Estimated by a model fitted to DFT

A complex of tellurium substituting for nitrogen and a vacant gallium site in wurtzite GaN (P63mc) was studied in ML-estimated HSE06, where its pair binding energy for a Fermi level at the conduction band's bottom equals 3.74 eV.

Within surrogate HSE06, Si substituting for Ga directly beside Hf occupying one Ga site in β-Ga2O3 (C2/m) is found to have a binding energy associated with Hf_Ga(+1) + Si_Ga(+1) → Hf_Ga–Si_Ga(+2) of -0.28 eV.

Na on Al's site next to interstitial Li in θ-Al2O3 (C2/m) was studied in ML-predicted HSE06, where its Fermi-level-dependent binding energy at the conduction band's bottom equals 1.11 eV.

Bi migration by the interstitial mechanism in SiC (P63mc) (4H, charge 0) was studied in ML-estimated HSE06, where its activation energy for migration equals 1.93 eV.

Within estimated HSE06, substitutional F on the O site as a nearest neighbour of the Mn_i defect in anatase TiO2 is found to have a binding energy, neutral complex from neutral partners of 0.02 eV.

A S atom occupying an O site beside C replacing an O atom in hexagonal La2O3 (P-3m1) was studied in ML-predicted HSE06 (remark: shallow levels aren't counted), where its energy of the +2/+1 transition above the valence band top equals 3.04 eV.

Within ML-estimated HSE06, phosphorus in place of one silicon atom paired with substitutional zinc on the silicon sublattice in α-quartz SiO2 is found to have a binding energy of the pair in charge state +1 of 0.75 eV.

The first-neighbour pair formed by Li at an interstitial site and an interstitial Fe atom in silicon was studied in ML-predicted HSE06, where its complex binding energy, Fe_i(0) + Li_i(+1) → Fe_i–Li_i(+1) equals 0.17 eV.

Ba at a Hf site paired with W replacing a Hf atom in HfZrO4 (Pc) (an ordered alloy) was studied in ML-predicted HSE06, where its charge-neutral pair binding energy equals 4.49 eV.

La on Si's site next to interstitial Na in Si2N2O (Cmc21) was studied in ML-HSE06 (remark: shallow levels aren't counted), where its +2/+1 transition level relative to the CBM (downward) equals 6.37 eV.

A complex of Sc occupying one Al site and a vacancy on the Al sublattice at nearest-neighbour separation in rhombohedral LaAlO3 (R-3c) was studied in ML-HSE06, where its binding energy (positive if they attract) (Fermi level at the conduction band's bottom) equals 0.08 eV.

Mobile interstitial Nb, q = +3 in zinc-blende InP was studied in estimated r2SCAN, where its migration barrier equals 1.57 eV.

A nearest-neighbor pair of a Sn_Al substitution and I at a N site in wurtzite AlN was studied in ML-HSE06, where its binding energy (Fermi level at mid-gap) equals -1.36 eV.

Within ML-HSE06, a nearest-neighbor pair of a chromium interstitial and a Mg_Hf substitution in monoclinic HfO2 (remark: shallow levels aren't counted) is found to have a transition level for -1/-2 relative to the VBM of 4.42 eV.

Within ML-r2SCAN, the interstitial S atom, q = 0 in ZnSe (F-43m) (zinc-blende) is found to have a kinetic barrier to long-range diffusion of 0.65 eV.

Within ML-HSE06, substitutional As on the O sublattice next to Ga replacing a Sc atom in bixbyite Sc2O3 is found to have a stabilization energy of the pair in As_O(+1) + Ga_Sc(0) → As_O–Ga_Sc(+1) of 1.16 eV.

A nearest-neighbor pair of Ga replacing a B atom and a Ba_B substitution in bulk hexagonal BN was studied in surrogate HSE06, where its binding energy (positive if they attract) (Ba_B(0) + Ga_B(0) → Ba_B–Ga_B(0)) equals 0.7 eV.

Within surrogate r2SCAN, interstitial Si in charge state +2 in monoclinic ZrO2 is found to have an activation energy for migration of 2.55 eV.

One Cu atom in an interstitial position and the N-on-O substitution on neighbouring sites in wurtzite BeO was studied in surrogate HSE06, where its energy lowering upon pairing, N_O(-1) + Cu_i(+2) → N_O–Cu_i(+1) equals 2.83 eV.

A nearest-neighbor pair of substitutional Sc on the Si sublattice and N substituting for Si in SiGe, ordered as zinc blende (the real alloy is random) was studied in estimated HSE06, where its binding energy of the complex formed via N_Si(0) + Sc_Si(-1) → N_Si–Sc_Si(-1) equals 0.42 eV.

Within ML-predicted HSE06, the B_Sn-N_O pair in rutile SnO2 (remark: shallow levels aren't counted) is found to have a ε(+4/+3) above the valence band maximum of 1.06 eV.

A single N atom replacing O and substitutional Be on the Y site on neighbouring sites in cubic Y2O3 (Ia-3) was studied in ML-predicted HSE06 (remark: shallow levels aren't counted), where its thermodynamic charge transition level (-1/-2) from the valence band equals 3.07 eV.

Within ML-estimated HSE06, the Bi_C-Mn_i complex in diamond (C) is found to have a fixed-charge binding energy for Bi_C(-1) + Mn_i(+1) → Bi_C–Mn_i(0) of 2.86 eV.

A nearest-neighbor pair of a vacant oxygen site and niobium on the silicon site in hafnon (HfSiO4) was studied in estimated HSE06, where its binding energy (positive if they attract) (Nb_Si(+1) + v_O(+2) → Nb_Si–v_O(+3)) equals -0.22 eV.